These calculated values have been blurred a little, so none is exact

approximate HSE06 run on baddeleyite-type HfO2, nearest-neighbor pair of Y in place of one Hf atom and substitutional C on the O sublattice finished: -2/-3 thermodynamic level (from VBM) = 3.46 eV